Rough figures, taken from calculations and perturbed at random

formula	symmetry	case	theory	remark	result
Hf0.5Zr0.5O2 in hafnia's polar orthorhombic form, with Hf and Zr in alternate (001) planes	-	substitutional Al on the Hf sublattice paired with a N_O substitution	approximate HSE06	the host may rearrange around Al_Hf–N_O(+6); Al_Hf–N_O(+6) may not be converged; Al_Hf–N_O(+4) has rearranged away from the named sites	+6/+4 transition level relative to the CBM (downward) 4.11 eV
2H-AlN	-	Hf on Al's site next to Y on Al's site	approximate HSE06	-	E_B (neutral) 0.05 eV
β-Ga2O3	-	N_O-V_Ga complex	approximate HSE06	N_O–v_Ga can rearrange into a lower defect; v_Ga can rearrange into a lower defect	binding energy (positive if they attract) (between neutral defects) 3.1 eV
GaN	P63mc	+4 state of Sn_i, wurtzite	approximate r2SCAN	In r2SCAN a form with the displaced host atom further from the guest, or the host further rearranged, lies up to 0.5 eV below the lowest compact form	migration enthalpy (within the (0 0 1) plane) 1.95 eV
bixbyite In2O3	-	Mg on In's site next to N on O's site	approximate HSE06	-	ε(+1/-1) − E_V 2.29 eV
diamond cubic Si	-	Ga_Si-Cu_i complex	approximate HSE06	-	binding energy of the complex formed via Ga_Si(-1) + Cu_i(+1) → Ga_Si–Cu_i(0) 0.65 eV
alpha-Al2O3	-	Si on Al's site next to interstitial O	approximate HSE06	-	binding energy in the neutral charge state 3.6 eV
HfO2	-	Ca_int(+2), polar orthorhombic	approximate HSE06	r2SCAN's barrier changed by +0.47 eV from the smaller supercell to the larger, so it may not be converged in the cell's size	energy barrier for diffusion (excluding formation) (along [0 0 1]) 2.28 eV
4H-SiC	-	Si-on-C substitution with B occupying one C site as its nearest neighbour	approximate HSE06	-	ε(0/-1) referenced to the valence band edge 1.21 eV
α-quartz GeO2	P3121	Mg in place of one Ge atom	approximate HSE06	-	-1/-2 ionization level above the VBM 2.9 eV
B1 MgO	-	Li in place of one Mg atom beside Al in place of one Mg atom	approximate HSE06	-	binding energy (positive if they attract) (Fermi level at mid-gap) 0.5 eV
h-BN	P63/mmc	C replacing a N atom next to a Si atom occupying a B site	approximate HSE06	-	defect-pair binding energy for C_N(-1) + Si_B(+1) → C_N–Si_B(0) 1.02 eV
fcc Ir	-	vacancy-mediated Au_Ir (V_Ir partner)	approximate r2SCAN	-	migration enthalpy (in all three dimensions) 2.79 eV
crystalline InGaZnO4, with Ga and Zn ordered in rows	-	Ga_Zn-V_In complex	approximate HSE06	Ga_Zn–v_In can rearrange into a lower defect	-1/-2 ionization level above the VBM 1.72 eV
cubic GaSb	-	complex of gallium replacing an antimony atom and silicon on the antimony site	approximate HSE06	Ga_Sb(0) may not be converged	E_B (neutral) 0.31 eV
2H-MoS2	-	Mo vacancy and W at a site normally held by Mo side by side	approximate HSE06	-	E_C − ε(-1/-2) 0.52 eV